Please note that all values here are machine-learned estimates of the indicated method's results, not actual calculations or measurements. Some random noise has been added.

Surrogate HSE06 puts the binding energy (positive if they attract) (between neutral defects) for a nearest-neighbor Sᵢ–P_Si pair in diamond cubic silicon at 0.58 eV.
For the interstitial-to-cluster binding energy of the Ni_i defect trapped by a vacancy whose nearest neighbours include one Ga in α-Ge (remark: all defects neutral), surrogate HSE06 yields 2.69 eV.
The surrogate HSE06 value of the pair binding energy (energy cost of separating the pair) for neutral pair from neutral constituents for Ga on Ge's site next to interstitial O in diamond-cubic Ge (Fd-3m) is 0.4 eV.
For a vacancy whose nearest neighbours include two Sb and one Si in germanium (Ge) (remark: all defects neutral), the cumulative binding energy expected from surrogate HSE06 is 2.63 eV.
The E_bind for neutral defects (positive = bound) that surrogate HSE06 assigns to the (O_{i}–Pd_{i}) defect complex in elemental silicon is 0.57 eV.
The surrogate HSE06 result for the binding energy (neutral pair from neutral constituents, energy cost of separating the pair) of a pair made of an O-for-Si substitution and N at an interstitial site (O_{Si}–Nᵢ) in zinc-blende SiGe (F4̄3m, atomically ordered alloy) is 1.4 eV.
Within surrogate HSE06, the Eb for neutral defects (positive = bound) for the complex formed by F on a lattice site and Ag on a lattice site (F_Ge–Ag_Ge) in diamond-cubic germanium (Fd3̄m) comes to 2.0 eV.
Applied to the vacancy-dopant cluster Mg2V in diamond-cubic Ge (Fd-3m) (remark: all defects neutral), surrogate HSE06 gives the overall binding energy as about 2.5 eV.
In the surrogate HSE06 description of diamond cubic silicon containing the platinum interstitial attached to the vacancy-centred Mg2V cluster, the attachment energy (one extra neutral interstitial joining a neutral cluster, positive if bound) is 2.7 eV.
Evaluating the binding energy (positive if they attract) (between neutral defects) for a complex of a substitutional strontium dopant and nickel at an interstitial site in diamond-cubic Ge with surrogate HSE06 gives 1.5 eV.
